Machine-learned estimates follow: all values approximate what the named method would give, and none is a calculation or measurement. Some random noise has been added.

Property: pairing energy for neutral defects (positive = bound); system: Fe on Si's site next to interstitial Mn in zinc-blende SiGe (F-43m, an ordered alloy); ML-predicted HSE06 hybrid DFT value: about 2.1 eV.
For a single carbon interstitial at an interface site in the SnO₂/Si (100) stack (remark: an idealized interface; a learned potential made the glass), the dopant segregation energy at the ML-predicted r2SCAN meta-GGA level of theory is -1.9 eV.
Entry for a Ru–Au defect pair (Ru_In–Au_In) in bixbyite In2O3 (Ia-3): ML-predicted HSE06 hybrid DFT E_bind (neutral defects, positive = bound) = about 0.04 eV.
[ML-predicted r2SCAN meta-GGA] The relaxed separation work for the Co (0001)/X2 oxyorthosilicate-type Y₂SiO₅ (1̄11) interface after the addition of a sheet density of 1.2e15 chlorine atoms per cm² (remark: not checked against measurements) is 0.39 J/m^2.
For a system consisting of Ag (001) deposited over 7.8 atoms of boron per square nanometre on SiO₂ (0001) (quartz type) (remark: this method failed a lab check: a work of adhesion's change between two substrates), the ML-predicted r²SCAN+rVV10 separation energy per unit area (after relaxation, impurity kept on the side that minimizes the energy) is 0.1 J/m^2.
ML-predicted HSE06 hybrid DFT predicts the binding energy (positive if they attract) (between neutral defects) for Cr_{Si}-Ruᵢ in zincblende silicon carbide to be about 2.26 eV.
Within the ML-predicted HSE06 hybrid DFT approximation, the pair binding energy for neutral pair from neutral constituents (isolated defects minus complex) for substitutional P paired with substitutional Nb in diamond-cubic Ge (Fd3̄m) takes the value 1.2 eV.
For one hafnium atom in an interstitial position at the plane of contact between PdCoO₂ and Si (111) (remark: an idealized interface), the bulk-to-interface segregation energy at the ML-predicted r2SCAN meta-GGA level of theory is about -3.70 eV.
If you need the binding energy (neutral defects, positive means attraction) for a vacancy of Zn next to W on Zn's site in zinc-blende ZnSe (F-43m), ML-predicted HSE06 hybrid DFT gives 2.88 eV.
The ML-predicted r2SCAN meta-GGA result for the interfacial dopant segregation energy of silver at an interstitial site at an interface site in the CrGe/Si (111) stack (remark: an idealized interface) is -1.5 eV.
For a cluster of one Mg and two In substituted next to a vacancy in diamond-cubic Ge (Fd-3m), we find the ML-predicted HSE06 hybrid DFT vacancy-dopant cluster binding energy (amount by which the neutral cluster lies below all its isolated neutral parts) to be 3.93 eV.
Turning to tantalum at an interstitial site placed at the Pt₃Si (cementite type)-on-Ge (100) interface (remark: an idealized interface), the ML-predicted r2SCAN meta-GGA bulk-to-interface transfer energy (dopant energy at the best interface site minus that in the semiconductor) amounts to -3.35 eV.
